Estimated by a model fitted to DFT

With estimated HSE06, we obtain for a complex of a single Na interstitial and an extra Be atom between lattice sites at nearest-neighbour separation in baddeleyite-type HfO2 (remark: shallow levels aren't counted) a transition level above valence band (+1/-1) of 5.21 eV.
With surrogate HSE06, we obtain for Ca replacing a B atom next to a Na interstitial in h-BN (remark: shallow levels aren't counted) a +1/0 ionization level above the VBM of 1.18 eV.